Neural-network predictions for materials that may not exist.

When a neutral magnesium-site vacancy in Ba2CaMg9 (R-3m) (at the Mg-rich extreme) is calculated with ML-r²SCAN, the unrelaxed formation energy E_f is 0.9 eV. When a neutral sulfur-site vacancy in Li2SrSnS4 (I-42m) (at the S-rich extreme) is calculated with ML-r²SCAN, the unrelaxed formation energy E_f is 3.0 eV. When a neutral cobalt-site vacancy in Ag2GaCoO4 (P-3m1) (at the Co-rich extreme) is calculated with ML-r²SCAN, the unrelaxed formation energy E_f is 6 eV. When a neutral oxygen-site vacancy in BaFe4O7 (Pnma) (at the O-rich extreme) is calculated with ML-r²SCAN, the unrelaxed formation energy E_f is 4.2 eV. We ran ML-r²SCAN on a neutral tellurium-site vacancy in Eu7Ge2Te2 (Imm2) (at the Te-rich extreme) and found that its unrelaxed formation energy E_f is 4.3 eV. We ran ML-r²SCAN on a neutral oxygen-site vacancy in BeO (F-43m) (at the O-rich extreme) and found that its unrelaxed formation energy E_f is 8 eV. When a neutral B vacancy in ScB2 (P6/mmm) (B-rich) is calculated with ML-r²SCAN, the unrelaxed formation energy E_f is 3.7 eV. When a neutral ruthenium-site vacancy in SrRu2Si2 (I4/mmm) (at the Ru-rich extreme) is calculated with ML-r²SCAN, the unrelaxed formation energy E_f is 2.4 eV. We ran ML-r²SCAN on a neutral rhodium-site vacancy in Ni2Rh4Ca2B (I4/mmm) (at the Rh-rich extreme) and found that its unrelaxed formation energy E_f is 1.4 eV. When a neutral In vacancy in In4Se3 (Pnnm) (In-rich) is calculated with ML-r²SCAN+rVV10, the unrelaxed formation energy E_f is 0.9 eV. We ran ML-r²SCAN on a neutral iridium-site vacancy in Re3Ir (Pm-3n) (at the Ir-rich extreme) and found that its unrelaxed formation energy E_f is 4.0 eV. When a neutral N vacancy in Sc3InN (Pm-3m) (N-rich) is calculated with ML-r²SCAN, the unrelaxed formation energy E_f is 5 eV. When a neutral barium-site vacancy in BaRaTa2O7 (Immm) (at the Ba-rich extreme) is calculated with ML-r²SCAN, the unrelaxed formation energy E_f is 11 eV. When a neutral germanium-site vacancy in Mo5Ge3 (I4/mcm) (at the Ge-rich extreme) is calculated with ML-r²SCAN, the unrelaxed formation energy E_f is 1.3 eV. When a neutral polonium-site vacancy in CuScPo2 (P-4m2) (at the Po-rich extreme) is calculated with ML-r²SCAN, the unrelaxed formation energy E_f is 3.5 eV. When a neutral gallium-site vacancy in Ca2InGaN2 (P4mm) (at the Ga-rich extreme) is calculated with ML-r²SCAN, the unrelaxed formation energy E_f is 3.1 eV. We ran ML-r²SCAN on a neutral rhenium-site vacancy in Re2FeC (P6_3/mmc) (at the Re-rich extreme) and found that its unrelaxed formation energy E_f is 2.9 eV. When a neutral antimony-site vacancy in Sb7Te4 (P2_12_12) (at the Sb-rich extreme) is calculated with ML-r²SCAN, the unrelaxed formation energy E_f is 0.7 eV. We ran ML-r²SCAN on a neutral copper-site vacancy in Cu5Ag2Hg3As5O15 (Cc) (at the Cu-rich extreme) and found that its unrelaxed formation energy E_f is 1.1 eV. We ran ML-r²SCAN on a neutral oxygen-site vacancy in NiO (F-43m) (at the O-rich extreme) and found that its unrelaxed formation energy E_f is 3.9 eV. We ran ML-r²SCAN on a neutral Ca vacancy in CaNiCuZn (R3m) (Ca-rich) and found that its unrelaxed formation energy E_f is 2.8 eV. When a neutral carbon-site vacancy in Sn4C2SbP (Imma) (at the C-rich extreme) is calculated with ML-r²SCAN, the unrelaxed formation energy E_f is 2.4 eV. When a neutral nickel-site vacancy in NiIrSb (P4/nmm) (at the Ni-rich extreme) is calculated with ML-r²SCAN, the unrelaxed formation energy E_f is 0.5 eV. We ran ML-r²SCAN on a neutral Ir vacancy in SmIr2Ge2 (P4/nmm) (Ir-rich) and found that its unrelaxed formation energy E_f is 1.7 eV. When a neutral O vacancy in KTiRu2O6 (Cmcm) (O-rich) is calculated with ML-r²SCAN, the unrelaxed formation energy E_f is 4.2 eV. We ran ML-r²SCAN on a neutral thorium-site vacancy in Th7B2SO16 (P4_12_12) (at the Th-rich extreme) and found that its unrelaxed formation energy E_f is 18 eV. We ran ML-r²SCAN on a neutral Zn vacancy in SrZn (Cmcm) (Zn-rich) and found that its unrelaxed formation energy E_f is 0.9 eV. When a neutral vanadium-site vacancy in V5Ge3 (P6_3/mcm) (at the V-rich extreme) is calculated with ML-r²SCAN, the unrelaxed formation energy E_f is 1.8 eV. When a neutral calcium-site vacancy in Ca2GeN2 (Cmce) (at the Ca-rich extreme) is calculated with ML-r²SCAN, the unrelaxed formation energy E_f is 5 eV. We ran ML-r²SCAN+rVV10 on a neutral nickel-site vacancy in Y3Ni3Bi4 (I-43d) (at the Ni-rich extreme) and found that its unrelaxed formation energy E_f is 0.50 eV. When a neutral praseodymium-site vacancy in PrCa4V8 (I4/mmm) (at the Pr-rich extreme) is calculated with ML-r²SCAN, the unrelaxed formation energy E_f is 2.8 eV. When a neutral antimony-site vacancy in Sc2Sb (I4/mmm) (at the Sb-rich extreme) is calculated with ML-r²SCAN+rVV10, the unrelaxed formation energy E_f is 4.5 eV.